## LaFeAl2 (Cmcm), (130) surface
ML-r2SCAN results
surface energy: 1.16 J/m²